formula; functional; interface dipole Δ [eV]
Pm-3m ScAl₃(110) deposited on Fd-3m Si(110); ML-r²SCAN+rVV10; -1.38
P-4m2 InGaAs2(100) [zincblende (110)] on P4/nmm SrTiN2(001); ML-r²SCAN+rVV10; 2.11
P-4m2 AlGaAs2(100) [zincblende (110)] on F-43m DyNiSb(110); ML-r²SCAN+rVV10; 1.03
P-3m1 BaMg₂Bi₂(0001) deposited on R-3m YOF(0001), lattice match 2; ML-r²SCAN+rVV10; 1.15